Machine-learning estimates, not calculations

Crystal & Space group & System & Theory & Result \\
\hline
alpha-Al2O3 & - & nearest-neighbor pair of an O atom at an interstitial site and interstitial F & ML-HSE06 & association energy for F_i(0) + O_i(+1) → F_i–O_i(+1) 1.01 eV \\
wurtzite GaN & - & 1NN complex of a single Fe interstitial with a single C atom replacing Ga & estimated HSE06 & complex binding energy with E_F at the conduction band's bottom 1.57 eV \\
bixbyite In2O3 & Ia-3 & carbon interstitial paired with an O_i interstitial & estimated HSE06 & binding energy associated with C_i(+4) + O_i(0) → C_i–O_i(+4) 0.74 eV \\
monoclinic HfO2 & P21/c & nearest-neighbour configuration of the Mn_i defect and one Ti atom in place of a host Hf atom & ML-estimated HSE06 & binding energy when E_F lies at mid-gap 0.63 eV \\
β-Ga2O3 & C2/m & nearest-neighbor pair of a sodium atom at an interstitial site and a manganese interstitial & surrogate HSE06 & pair binding energy (Mn_i(+1) + Na_i(+1) → Mn_i–Na_i(+2)) -0.19 eV \\
HfZrO4 & Pc & complex of Fe in place of one Zr atom and Sr replacing a Hf atom, an ordered alloy & ML-estimated HSE06 & energy released by the reaction Fe_Zr(-2) + Sr_Hf(-2) → Fe_Zr–Sr_Hf(-4) -0.39 eV \\
ZnTe & F-43m & Be replacing a Zn atom next to a Cl_i interstitial & surrogate HSE06 & binding energy evaluated at mid-gap 0.22 eV \\
4H-SiC & - & Cl on C's site next to interstitial Be & estimated HSE06 & binding energy, neutral complex from neutral partners 1.28 eV \\
wurtzite BeO & - & interstitial Ni next to interstitial Ni & ML-HSE06 & binding energy (positive if they attract) (between neutral defects) 0.65 eV \\
zinc-blende SiGe & - & interstitial F and Cu at a site normally held by Ge on neighbouring sites, an ordered alloy & estimated HSE06 & binding energy (Fermi level at mid-gap) 0.76 eV \\
zinc-blende GaAs & F-43m & S_As-Li_i complex & estimated HSE06 & binding energy (Fermi level at the valence band's top) -0.44 eV \\
monoclinic ZrO2 & P21/c & Ba on Zr's site next to Sr on Zr's site & surrogate HSE06 & fixed-charge binding energy (q = 0) 1.54 eV \\
low quartz (SiO2) & - & nearest-neighbor pair of a K_i interstitial and interstitial C & ML-predicted HSE06 & binding energy (positive if they attract) (C_i(+2) + K_i(+1) → C_i–K_i(+3)) -1.31 eV \\
diamond cubic Si & Fd-3m & one O atom in an interstitial position and the Cl interstitial side by side & surrogate HSE06 & Fermi-level-dependent binding energy at mid-gap 0.72 eV \\
BN & F-43m & 1NN complex of B on the N sublattice with the Sr_B substitutional defect & ML-estimated HSE06 & binding energy (positive if they attract) (B_N(+1) + Sr_B(+1) → B_N–Sr_B(+2)) 3.47 eV \\